A fitted model's guesses

an ML model of a dielectric-dependent hybrid + spin-orbit coupling gives the BaTiO3/Ba0.5Ca0.5Sn0.75Ti0.25O3 heterojunction grown on Ba0.5Pb0.5TiO3(001) (remark: this method failed a lab check) an electron barrier from the first layer into the second of 1.11 eV. an ML model of a dielectric-dependent hybrid + spin-orbit coupling gives the KNbO3/PbZrO3 heterojunction grown on Ca0.5Pb0.5HfO3(001) (remark: this method failed a lab check) an electron barrier from the first layer into the second of 1.24 eV. an ML model of a dielectric-dependent hybrid + spin-orbit coupling gives the NaSbO3/Ag0.5K0.5SbO3 heterojunction grown on AgSbO3(001) (remark: this method failed a lab check) an electron barrier from the first layer into the second of -1.11 eV. an ML model of a dielectric-dependent hybrid + spin-orbit coupling predicts that the KSb0.75Ta0.25O3/Pb0.5Ca0.5SnO3 heterojunction grown on KTaO3(001) (remark: this method failed a lab check) has an electron barrier from the first layer into the second of 1.71 eV. an ML model of a dielectric-dependent hybrid + spin-orbit coupling gives the β-Ga1.75In0.25O3/β-AlGaO3 heterojunction grown on β-Al1.25In0.25Ga0.5O3(001) (remark: this method failed a lab check) an electron barrier from the first layer into the second of 1.15 eV. an ML model of a dielectric-dependent hybrid + spin-orbit coupling gives the β-Ga0.75Al1.25O3/β-Al1.25In0.25Ga0.5O3 heterojunction grown on β-Al0.25In0.25Ga1.5O3(−201) (remark: this method failed a lab check) an electron barrier from the first layer into the second of -0.21 eV. an ML model of a dielectric-dependent hybrid + spin-orbit coupling gives the β-Al0.25In0.25Ga1.5O3/β-AlGaO3 heterojunction grown on β-Al0.75In0.5Ga0.75O3(−201) (remark: this method failed a lab check) an electron barrier from the first layer into the second of 0.62 eV. an ML model of a dielectric-dependent hybrid + spin-orbit coupling predicts that β-Al1.25Ga0.75O3/β-Al0.5Ga1.5O3 on β-Al0.5In0.5GaO3(001) (remark: this method failed a lab check) has an electron barrier from the first layer into the second of -0.69 eV. an ML model of a dielectric-dependent hybrid + spin-orbit coupling gives La0.5Bi0.5Al0.5Lu0.5O3/BaZrO3 on LaScO3(001) (remark: this method failed a lab check) an electron barrier from the first layer into the second of 0.36 eV. an ML model of a dielectric-dependent hybrid + spin-orbit coupling predicts that the SrSnO3/NaSb0.5Ta0.5O3 heterojunction grown on BaZr0.75Ti0.25O3(001) (remark: this method failed a lab check) has an electron barrier from the first layer into the second of 0.50 eV. an ML model of a dielectric-dependent hybrid + spin-orbit coupling predicts that the β-Ga1.75In0.25O3/β-Y2O3 heterojunction grown on β-Al0.75In0.5Ga0.75O3(001) (remark: this method failed a lab check) has an electron barrier from the first layer into the second of 2.13 eV. an ML model of a dielectric-dependent hybrid + spin-orbit coupling predicts that the β-Ga1.5Al0.5O3/β-AlGa0.5In0.5O3 heterojunction grown on β-Al0.5In0.25Ga1.25O3(001) (remark: this method failed a lab check) has an electron barrier from the first layer into the second of -0.19 eV. an ML model of a dielectric-dependent hybrid + spin-orbit coupling gives the β-Al0.25In0.25Ga1.5O3/β-Ga1.5Al0.5O3 heterojunction grown on β-AlScO3(001) (remark: this method failed a lab check) an electron barrier from the first layer into the second of 0.47 eV. an ML model of a dielectric-dependent hybrid + spin-orbit coupling predicts that the LaSc0.75Al0.25O3/Ba0.5Sr0.5Hf0.25Ti0.75O3 heterojunction grown on LaScO3(001) (remark: this method failed a lab check) has an electron barrier from the first layer into the second of -2.65 eV. an ML model of a dielectric-dependent hybrid + spin-orbit coupling gives the NaTaO3/YLu0.25In0.75O3 heterojunction grown on LSAT(001) (remark: this method failed a lab check) an electron barrier from the first layer into the second of 1.51 eV. an ML model of a dielectric-dependent hybrid + spin-orbit coupling predicts that the Sr0.5Ba0.5HfO3/KTaO3 heterojunction grown on KTaO3(001) (remark: this method failed a lab check) has an electron barrier from the first layer into the second of -2.03 eV.